Surrogate-model predictions

| compound | space group | system | theory | remark | result |
|---|---|---|---|---|---|
| AlN | - | defect pair of iron at the aluminum position and germanium at the aluminum position (FeAl–GeAl) | ML-predicted HSE | shallow levels aren't counted | transition level (2-/0) above E$_{v}$ 5.11 eV |
| Ge | - | defect pair of substitutional tin and substitutional zinc (SnGe–ZnGe) | ML-estimated HSE | shallow levels aren't counted | double acceptor level (2-/-) above E$_{v}$ 0.18 eV |
| tetragonal GeO$_{2}$ | - | defect pair of nickel at the germanium position and copper at an interstitial site (Ni$_\text{Ge}$–Cu$_\text{i}$) | estimated HSE | shallow levels aren't counted | double donor level (+/2+) above E$_{v}$ 0.26 eV |
| bixbyite scandium oxide | - | defect pair of a Sc monovacancy and Na substituting for Sc | ML-estimated HSE | - | binding energy (isolated defects minus complex) for Na$_\text{Sc}^{2-}$ + V$_\text{Sc}^{-}$ → (Na$_\text{Sc}$–V$_\text{Sc}$)$^{3-}$ 0.28 eV |
| hexagonal BN | P6$_{3}$/mmc | rhenium hopping between interstitial positions, hexagonal, +1 charge state | ML-HSE | - | migration barrier 0.47 eV |
| Cu2O | Pn-3m | Re on Cu's site next to interstitial H | ML-HSE | - | binding energy (isolated defects minus complex) for Re$_\text{Cu}^{+}$ + H$_\text{i}^{0}$ → (Re$_\text{Cu}$–H$_\text{i}$)$^{+}$ 1.08 eV |
| GaP | - | bismuth hopping between interstitial positions, +1 charge state | estimated HSE | - | migration barrier 1.13 eV |
| rhombohedral LaAlO3 | R-3c | As on La's site next to Zn on La's site | ML-estimated HSE | - | binding energy (isolated defects minus complex) for As$_\text{La}^{0}$ + Zn$_\text{La}^{-}$ → (As$_\text{La}$–Zn$_\text{La}$)$^{-}$ 0.43 eV |
| 3C-SiC | F$\bar{4}$3m | defect pair of rhenium at the silicon position and sulfur at the carbon position (ReSi–SC) | estimated HSE | - | binding energy (isolated defects minus complex) for Re$_\text{Si}^{+}$ + S$_\text{C}^{2+}$ → (Re$_\text{Si}$–S$_\text{C}$)$^{3+}$ -0.65 eV |
| zircon-type HfSiO$_{4}$ | - | defect pair of magnesium at the hafnium position and fluorine at an interstitial site (Mg$_\text{Hf}$–F$_\text{i}$) | ML-predicted HSE | - | binding energy (isolated defects minus complex) for Fermi level in the middle of the gap -0.73 eV |
| 2H-MoS2 | P63/mmc | Mg on Mo's site next to Re on Mo's site | ML-predicted HSE | shallow levels aren't counted | acceptor level (-/0) above E$_{v}$ 0.18 eV |
| cubic CaF$_{2}$ | Fm$\bar{3}$m | bromine hopping between interstitial positions, fluorite-type, -1 charge state | ML-estimated r²SCAN | - | migration barrier 0.86 eV |
| monoclinic HfO2 | P21/c | vacancy of O next to interstitial Li | surrogate HSE | - | binding energy (isolated defects minus complex) for V$_\text{O}^{0}$ + Li$_\text{i}^{+}$ → (V$_\text{O}$–Li$_\text{i}$)$^{+}$ 0.69 eV |
| alpha-Al$_{2}$O$_{3}$ | R$\bar{3}$c | defect pair of tungsten at the aluminum position and nickel at an interstitial site (W$_\text{Al}$–Ni$_\text{i}$) | estimated HSE | - | binding energy (isolated defects minus complex) for W$_\text{Al}^{0}$ + Ni$_\text{i}^{0}$ → (W$_\text{Al}$–Ni$_\text{i}$)$^{0}$ 1.1 eV |
| monoclinic Ga$_{2}$O$_{3}$ | - | defect pair of copper at an interstitial site and nickel at an interstitial site (Cu$_\text{i}$–Ni$_\text{i}$) | surrogate HSE | shallow levels aren't counted | double donor level (+/2+) below E$_{c}$ 1.34 eV |
| ZnTe | F-43m | Fe migration by the vacancy mechanism, zinc-blende, on Zn's site, paired with a vacancy of Zn, charge -3 | ML-predicted r²SCAN | - | migration barrier 1.22 eV |
| anatase (TiO$_{2}$) | - | defect pair of the oxygen vacancy and potassium at an interstitial site (V$_\text{O}$–K$_\text{i}$) | ML-HSE | - | binding energy (isolated defects minus complex) for neutral defects -0.1 eV |
| trigonal La$_{2}$O$_{3}$ | P$\bar{3}$m1 | palladium hopping between interstitial positions, hexagonal, neutral | surrogate HSE | - | migration barrier 0.77 eV |
| GaN | - | defect pair of titanium at the gallium position and yttrium at the gallium position (TiGa–YGa) | ML-estimated HSE | - | binding energy (isolated defects minus complex) for Ti$_\text{Ga}^{0}$ + Y$_\text{Ga}^{0}$ → (Ti$_\text{Ga}$–Y$_\text{Ga}$)$^{0}$ 0.14 eV |
| alpha-quartz SiO2 | P3221 | Nb on Si's site next to interstitial Cu | surrogate HSE | - | binding energy (isolated defects minus complex) for neutral defects 2.66 eV |
| monoclinic ZrO2 | P21/c | N on O's site next to interstitial O | ML-HSE | shallow levels aren't counted | transition level (3-/-) below E$_{c}$ 2.32 eV |
| monoclinic ordered Hf$_{0.5}$Zr$_{0.5}$O$_{2}$ | Pc | defect pair of copper at the zirconium position and the hafnium vacancy (CuZr–VHf), an ordered alloy | ML-predicted HSE | shallow levels aren't counted | transition level (7-/6-) above E$_{v}$ 3.73 eV |
| C-type Y$_{2}$O$_{3}$ | - | defect pair of zinc at the yttrium position and the yttrium vacancy (ZnY–VY) | estimated HSE | - | binding energy (isolated defects minus complex) for Zn$_\text{Y}^{-}$ + V$_\text{Y}^{3-}$ → (Zn$_\text{Y}$–V$_\text{Y}$)$^{4-}$ -0.44 eV |
| bixbyite In$_{2}$O$_{3}$ | - | defect pair of aluminum at the indium position and hydrogen at an interstitial site (Al$_\text{In}$–H$_\text{i}$) | surrogate HSE | - | binding energy (isolated defects minus complex) for Fermi level at the conduction band minimum 0.23 eV |
| InP | - | defect pair of zirconium at the indium position and the phosphorus vacancy (ZrIn–VP) | surrogate HSE | - | binding energy (isolated defects minus complex) for Zr$_\text{In}^{+}$ + V$_\text{P}^{-}$ + e⁻ → (Zr$_\text{In}$–V$_\text{P}$)$^{-}$ 0.47 eV |
| beta-Si3N4 | P63/m | Ga on Si's site next to interstitial Cr | estimated HSE | - | binding energy (isolated defects minus complex) for Ga$_\text{Si}^{0}$ + Cr$_\text{i}^{2+}$ → (Ga$_\text{Si}$–Cr$_\text{i}$)$^{2+}$ 1.77 eV |
| GaSb | - | defect pair of arsenic at the gallium position and nitrogen at the antimony position (AsGa–NSb) | estimated HSE | - | binding energy (isolated defects minus complex) for neutral defects 0.66 eV |
| AlAs | F-43m | Ni migration by the vacancy mechanism, zinc-blende, on Al's site, paired with a vacancy of Al, charge -2 | ML-HSE | - | migration barrier 2.06 eV |
| GaAs | F-43m | Cl migration by the vacancy mechanism, zinc-blende, on As's site, paired with a vacancy of As, charge -1 | estimated r²SCAN | - | migration barrier 2.94 eV |
| ceria (CeO2) | Fm-3m | Ge on Ce's site next to interstitial N | ML-predicted HSE | shallow levels aren't counted | transition level (3+/5+) above E$_{v}$ 0.86 eV |
| C | Fd-3m | interstitial Cu next to interstitial Cu | surrogate HSE | - | binding energy (isolated defects minus complex) for neutral defects 2.03 eV |
| wurtzite BeO | P63mc | Zn on Be's site next to Zn on Be's site | surrogate HSE | - | binding energy (isolated defects minus complex) for Fermi level in the middle of the gap -0.02 eV |